README: all listed values are machine-learned estimates of what the stated method would give and should not be cited as calculations or measurements. Some random noise has been added.

Entry for interstitial sulfur trapped by the dopant-decorated vacancy Te4V in Ge: ML-estimated HSE06 capture energy (drop in energy on adding one neutral interstitial to the neutral cluster) = 0.9 eV.
According to ML-estimated HSE06, the total binding energy for a vacancy with one Ga and three Zn on neighbouring lattice sites in diamond cubic Si (remark: all defects neutral) equals 6.2 eV.
When the Au_i–Cu_i center in zinc blende Si0.5Ge0.5 (F-43m, no. 216, ordered alloy structure) is treated with ML-estimated HSE06, the pair binding energy for neutral pair from neutral constituents (isolated defects minus complex) is about 0.8 eV.
Method: ML-estimated HSE06; property: binding energy Eb (positive = bound) for neutral pair from neutral constituents; structure: a lattice vacancy complexed with a substitutional Se dopant in germanium; value: 2.6 eV.
We consider Be on Ge's site next to vanadium on Ge's site in zinc-blende SiGe (F-43m, an ordered alloy), for which the ML-estimated HSE06 association energy for neutral defects (isolated defects minus complex) is 1.16 eV.
Within ML-estimated HSE06, the binding energy E<sub>b</sub> for neutral pair from neutral constituents (positive means attraction) for a pair made of Be substituting for Ge and Na substituting for Ge in zinc-blende SiGe (modeled as an ordered alloy) comes to about 1.39 eV.
For a system consisting of the Re-Bi pair (ReSi–BiSi) in Si-I, the ML-estimated HSE06 binding energy (positive if they attract) (between neutral defects) is 1.2 eV.
We consider an interstitial tantalum atom bound to the vacancy-centred InV cluster in diamond-cubic germanium (No. 227), for which the ML-estimated HSE06 interstitial binding energy (relative to the existing neutral cluster and a distant neutral interstitial, positive if bound) is 2.6 eV.
If you need the Eb (neutral pair from neutral constituents, positive means attraction) for a complex of a substitutional Ta atom and Cr at an interstitial site (Ta_Si–Crᵢ) in elemental silicon-I, ML-estimated HSE06 gives 1.82 eV.
For Al on Si's site next to B on Si's site in zinc-blende SiGe (F-43m, an ordered alloy), ML-estimated HSE06 gives the binding energy Eb (neutral pair from neutral constituents, > 0 is attractive) as 0.07 eV.
According to ML-estimated HSE06, the total binding energy (neutral cluster relative to all its separate neutral parts, positive if bound) for the dopant-decorated vacancy Mg2N2V in α-germanium equals about 4.7 eV.
